Values estimated by a neural network for real and hypothetical materials (not calculations)

crystal & space group & theory & result \\
\hline
Ru$_{9}$Sn$_{3}$C$_{6}$O$_{4}$ & P4/mmm, No. 123 & ML-r2SCAN meta-GGA & permittivity at 633 nm (ε2) 18.2 \\
tetragonal NbAs(001)/orthorhombic MoP$_{2}$(111), fit 2 & - & ML-r2SCAN+rVV10 & shortest distance across 2.42 Å \\
TiGd$_{10}$Ba$_{3}$O$_{20}$ & C2/m, No. 12 & ML-r2SCAN meta-GGA & highest longitudinal phonon frequency at gamma 690 cm-1 \\
ScBi$_{6}$La$_{17}$O$_{36}$ & P1, No. 1 & ML-r2SCAN meta-GGA & distance to the next conduction band 0.28 eV \\